Estimated by a model fitted to DFT

formula & space group & case & functional & remark & result \\
\hline
molybdenite (MoS$_2$) & P6$_3$/mmc & Sb$_\text{Mo}$-Mn$_\text{i}$ & ML-predicted HSE06 & shallow levels aren't counted & donor level (0/+) below E$_c$ 0.18 eV \\
alpha-quartz SiO2 & P3221 & interstitial H next to interstitial Li & surrogate HSE06 & shallow levels aren't counted & transition level (0/2+) below E$_c$ 4.19 eV \\
3C-SiC & - & Cl$_\text{C}$-Se$_\text{C}$ & ML-estimated HSE06 & shallow levels aren't counted & transition level (4+/5+) below E$_c$ 1.54 eV \\
bixbyite In2O3 & Ia-3 & In on O's site next to interstitial O & surrogate HSE06 & shallow levels aren't counted & transition level (+/3+) below E$_c$ 0.95 eV \\
alpha-SnO & - & Be$_\text{Sn}$-Fe$_\text{i}$ & ML-HSE06 & shallow levels aren't counted & donor level (0/+) below E$_c$ 0.59 eV \\
wurtzite ZnO & P6$_3$mc & S$_\text{O}$-Ni$_\text{i}$ & ML-HSE06 & shallow levels aren't counted & donor level (0/+) below E$_c$ 0.26 eV \\
diamond cubic Si & Fd$\bar{3}$m & S$_\text{Si}$-Co$_\text{i}$ & surrogate HSE06 & shallow levels aren't counted & donor level (0/+) below E$_c$ 0.13 eV \\
monoclinic ZrO$_2$ & P2$_1$/c & In$_\text{Zr}$-W$_\text{Zr}$ & ML-HSE06 & shallow levels aren't counted & acceptor level (-/0) below E$_c$ 1.47 eV \\
α-Al2O3 & R-3c & interstitial Al next to interstitial O & ML-estimated HSE06 & shallow levels aren't counted & donor level (0/+) below E$_c$ 1.17 eV \\
rutile SnO$_2$ & P4$_2$/mnm & Ca$_\text{Sn}$-Mg$_\text{Sn}$ & ML-predicted HSE06 & shallow levels aren't counted & donor level (0/+) below E$_c$ 2.58 eV \\
magnesium oxide (MgO) & Fm$\bar{3}$m & Ag$_\text{Mg}$-F$_\text{O}$ & estimated HSE06 & shallow levels aren't counted & donor level (0/+) below E$_c$ 4.75 eV \\
zinc-blende GaAs & - & Ga$_\text{As}$-Hf$_\text{Ga}$ & ML-predicted HSE06 & shallow levels aren't counted & acceptor level (-/0) below E$_c$ 0.93 eV \\